Rough figures, taken from calculations and perturbed at random

{"compound": "baddeleyite-type HfO2", "system": "Zr substituting for Hf next to one Mg atom in place of a host Hf atom", "method": "approximate HSE06", "remark": "the host may rearrange around Mg_Hf–Zr_Hf(+1); a lower state of Mg_Hf–Zr_Hf(+1) may be missing; the host may rearrange around Mg_Hf(+1)", "defect-pair binding energy for Mg_Hf(+1) + Zr_Hf(0) → Mg_Hf–Zr_Hf(+1) [eV]": -0.11}
{"compound": "cubic Y2O3", "space_group": "Ia-3", "system": "substitutional F on the O sublattice beside a F atom occupying an O site", "method": "approximate HSE06", "binding energy in the neutral charge state [eV]": 0.41}